Machine-learning estimates.

At the ML-r2SCAN+rVV10 with HSE06 band edges level, the Cu₃NbSe₄(100)/AlGaAs₂(001) [zincblende (100)] heterointerface, coincidence cell 3 shows a valence offset (film less substrate) of -1.17 eV.

At the ML-DFT (r2SCAN) level, C₁₃N₅₃Si₃₄ glass (2.741 g/cm3) (remark: a learned potential made the glass) shows a static dielectric constant of 7.6.

According to ML-DFT (r2SCAN), Si₉₃Hf₇ glass (2.255 g/cm3) (remark: a learned potential made the glass) has a static dielectric constant of 16.9.

According to ML-r2SCAN with HSE06's shift, S₄₇As₃₄Ga₁₉ glass (remark: a learned potential made the glass; this method failed a lab check) has a predicted Tauc gap of 1.56 eV.

According to ML-hybrid DFT (HSE06), cobalt substituting for strontium in Sr₂SnO₄ (P4₂/ncm, No. 138) (remark: further charges may be stable) has a transition level above valence band (0/-1) of 3.61 eV.

According to ML-r2SCAN with HSE06 band edges, the oxygen self-interstitial in Rb₂Bi₂(SO₃)₃Br₂ (Cm, No. 8) (remark: further charges may be stable) has a transition level above valence band (+1/0) of 0.76 eV.

According to ML-r2SCAN+D3, S₅₀Se₃₅Si₈Ge₇ glass (remark: a learned potential made the glass) has a predicted gap without tail states of 2.12 eV.

According to ML-DFT (r2SCAN), SrZr(BO₃)₂(112̄0) surface (R3̄c, No. 167) has an ionization energy of 6.59 eV.

At the ML-r2SCAN+rVV10 with HSE06 band edges level, ML PbI₂/Ti₂CCl₂ (remark: this method failed a lab check) shows an electron barrier of 0.56 eV.

According to ML-r2SCAN+rVV10 with HSE06 band edges, Pm-3m LaPd3(110) on F-43m BP(110) (remark: this method failed a lab check) has an electron barrier of 1.36 eV.

At the ML-hybrid DFT (HSE06) level, Na(NH₃)I (P2₁/m, No. 11) shows a predicted band gap of 4.81 eV.

At the ML-r2SCAN+rVV10 level, MgO-ZrO₂-SiO₂ glass (molar ratio 42:38:20) (remark: a learned potential made the glass) shows a formation energy of -3.27 eV/atom.